Neural-network predictions

We ran ML-r2SCAN with hybrid band edges on amorphous Ti2Y2O7 on monolayer WSe2 (remark: a learned potential made the glass; this method failed a lab check) and found that its electron barrier is 1.3 eV.
When Pmn21 Cu2CdSiS4(110) on Pn-3m Cu2O(111) is calculated with ML-r2SCAN+rVV10 with HSE06 band edges, the valence offset (film less substrate) is -0.3 eV.
When N_Se in Ag2Ga2TeSe3 (C2) is calculated with ML-r2SCAN+rVV10 with HSE06 band edges (remark: further charges may be stable), the transition level above valence band (0/-1) is 0.0 eV.
We ran ML-HSE06 on a (010)-oriented UBr2Cl2 surface (C2/m) (from the bulk band edges) and found that its ionization energy is 7.4 eV.
We ran an ML model of a dielectric-dependent hybrid with spin–orbit coupling on the junction between Ca0.5Pb0.5Zr0.75Sn0.25O3 and BaSn0.25Ti0.75O3, (001) orientation, at the in-plane lattice constant of BaSnO3 (remark: this method failed a lab check) and found that its hole barrier from the first layer into the second is 0.8 eV.
When BiRuO4 (Cmcm) is calculated with ML-r2SCAN (remark: without LO-TO splitting), the highest zone-center phonon is 756 cm⁻¹.
We ran ML-r2SCAN on KAlF4 (Cmcm) and found that its shear modulus is 32 GPa.
When K vacancy (V_K) diffusion in Cs2KBr3 (P-3m1) (ion charge: 1, path: the easiest) is calculated with ML-r2SCAN+rVV10 on a learned potential's paths, the migration barrier is 0.7 eV.
When R-3m NaScO2(0001) on C2221 Y3TaO7(100), fit 2 is calculated with ML-r2SCAN+rVV10 (remark: this method failed a lab check), the work of separation is 2.1 J/m².
We ran ML-HSE06 on N_O in SrPtO3 (P2_1/c) (remark: further charges may be stable) and found that its transition level above valence band (+1/0) is 0.3 eV.
When the (11-22) surface of SrYSi4N7 (P63mc) is calculated with ML-r2SCAN+rVV10, the surface energy is 2.3 J/m².
When a (401)-oriented Nb2Ga5 surface (P4/mbm) is calculated with ML-r2SCAN, the work function is 4.3 eV.
When Nb (110)/La2SiO5 (−101) is calculated with ML-r2SCAN+rVV10 (remark: this method failed a lab check), the work of separation is 1.4 J/m².
When Fm-3m CaF2(110) on Fdd2 Sr3As4(010) is calculated with ML-r2SCAN+rVV10 with HSE06 band edges, the valence offset (film less substrate) is -6.2 eV.
When YNi4Ge2 (Pnma) is calculated with ML-PBEsol, the formation energy is -0.6 eV per atom.
We ran ML-r2SCAN on the NbIr3/InAlAs2 (110) metal-semiconductor junction and found that its interface energy is 1.2 J/m².
We ran ML-HSE06 on Rb2YNpO6 (Fm-3m) and found that its electronic permittivity is 4.0.
When CoRh2Ru3 (C2/c) is calculated with ML-r2SCAN, the plasma frequency is 4.0 eV.
We ran ML-r2SCAN+rVV10 on amorphous BaBAlOx (Ba:B:Al = 72:25:3) (remark: a learned potential made the glass) and found that its density is 5.0 g/cm³.
We ran ML-r2SCAN+rVV10 on a (301)-oriented YRhBi2 surface (I4/mmm) and found that its surface energy is 0.9 J/m².
When a (100)-oriented HfZrGe2O8 surface (I-4) (from the bulk band edges) is calculated with ML-HSE06, the ionization energy is 9.0 eV.
When amorphous Si-W-B-O-N (cation ratio Si:W:B = 73:20:7, N/(N+O) = 0.58) is calculated with ML-r2SCAN+rVV10 (remark: a learned potential made the glass), the density is 4.2 g/cm³.
When the NbCrN/CdZnTe2 (001) metal-semiconductor junction is calculated with ML-r2SCAN, the interface energy is 0.3 J/m².
When the junction between β-Al1.25Ga0.75O3 and β-Al1.25In0.5Ga0.25O3, (−201) orientation, at the in-plane lattice constant of β-In0.25Ga1.75O3 is calculated with an ML model of a dielectric-dependent hybrid with spin–orbit coupling (remark: this method failed a lab check), the electron barrier from the first layer into the second is -0.3 eV.